ML-DFT (r2SCAN) predicts that Sr₁₁Al₁₄O₃₂ in C2 has a largest longitudinal g of 40 mV m/N. ML-r2SCAN+U and HSE06 predicts that V₂ZnGaO₆ in C2 has a largest longitudinal g of 40 mV m/N. ML-DFT (r2SCAN) gives TiAlZnN3 in Cc a largest longitudinal g of 45 mV m/N. ML-DFT (r2SCAN) predicts that SrSbAsO6 in P312 has a largest longitudinal g of 19 mV m/N. ML-r2SCAN and HSE06 predicts that MgFeS₂ in I-42d has a largest longitudinal g of 64 mV m/N. ML-r2SCAN+U and HSE06 gives Sr₂FeAl₃O₈ in P2₁ a largest longitudinal g of 120 mV m/N. ML-DFT (r2SCAN) predicts that TeGe₃O₉ in Cc has a largest longitudinal g of 53 mV m/N. ML-DFT (r2SCAN) gives Zn₂SO₄(TeO₃) in P2₁ a largest longitudinal g of 119 mV m/N. ML-r2SCAN+rVV10 and r2SCAN gives ordered SrTe₀.₅S₀.₅ in I-42d a largest longitudinal g of 151 mV m/N. ML-r2SCAN+rVV10 and r2SCAN predicts that SrGeTe₂ in R3m has a largest longitudinal g of 124 mV m/N. ML-DFT (r2SCAN) gives CaZn2TeO6 in R3 a largest longitudinal g of 83 mV m/N. ML-DFT (r2SCAN) gives In₂ZnCS₄ in Pmn2₁ a largest longitudinal g of 64 mV m/N.